SnAu₆Ag₅ (Immm) by ML-r2SCAN meta-GGA -> Drude plasma energy ħΩ_p 6.72 eV
Zn₆Al₃Mg₄Na₃S₁₆ (P4̄2₁m) by ML-HSE06 with spin-orbit coupling where it matters, averaged at 300 K, over all directions -> average hole effective mass (HSE06) 1.81 m0